1. amorphous Zn30Se30Ca22In18 oxide: ML-r2SCAN+rVV10 (remark: a learned potential made the glass) energy of formation -1.88 eV atom⁻¹
2. Tl2Se5 (001) surface (P21/m): ML-r2SCAN+rVV10 ionisation energy 4.65 eV
3. RuZnBa2O5 (Cmc21): ML-r2SCAN meta-GGA valence-band hole effective mass 6.4 m_0
4. Tc3ZrI8 (P21/m), at 300 kelvin: ML-r2SCAN+rVV10 lattice thermal conductivity κ_l in the absence of isotopic disorder 0.81 W m-1 K-1
5. La3TmBeS7 (P63): ML-r2SCAN meta-GGA (remark: without LO-TO splitting) top zone-centre optical mode 500 cm⁻¹
6. W2In3Ba3RbO14 (P1): ML-r2SCAN meta-GGA predicted band gap 3.15 eV
7. amorphous Sc0.7In0.3O1.5/Ge gate stack: ML-r2SCAN with hybrid band edges (remark: a learned potential made the glass; this method failed a lab check) ΔE_c (Sc0.7In0.3O1.5 relative to Ge) 1.49 eV
8. Ni3Sc8La3Ge12 (Cmcm), neutral Ge vacancy (V_Ge), in the germanium-rich limit: ML-r2SCAN meta-GGA defect formation enthalpy ΔH_f 1.49 eV
9. TiCr7O12 (P1): ML-r2SCAN+U valence-band hole effective mass 11.6 m_0
10. Sn7CrO16 (C2): ML-r2SCAN meta-GGA static k value 15.3
11. PdCuC (P3), Cu and Pd on each other's sites, charge: 0: ML-r2SCAN meta-GGA swap energy ΔE_swap for two nearby atoms 0.49 eV
12. K4AtH2BrO2 (P-1): ML-r2SCAN and r2SCAN+rVV10 clamped-ion dielectric permittivity ε(∞) 2.57